These calculated values have been blurred a little, so none is exact

approximate HSE06 run on HfZrO4 (Pc), Al atom occupying a Zr site next to F replacing an O atom, an ordered alloy finished: transition level above valence band (+1/0) = 0.32 eV